Surrogate-model predictions

With surrogate DFT (r2SCAN), we obtain for diffusion of interstitial Re in TiO2 in No. 141 (anatase, net charge +5) a migration barrier of 2.2 eV.
Calculations on a complex of a Na substitutional on Mg and a S substitutional on O in periclase (MgO) with estimated hybrid DFT (HSE06) yield a binding energy (positive if they attract) (between neutral defects) of 1.09 eV.